Estimated by a model fitted to DFT

Q: What does ML-r²SCAN+rVV10 give for the CoSn2(101) [I4/mcm]/MnS(100) [Fm-3m] interface (remark: this method failed a lab check: work of separation)?
A: The work of separation (WoS) is 0.63 J/m².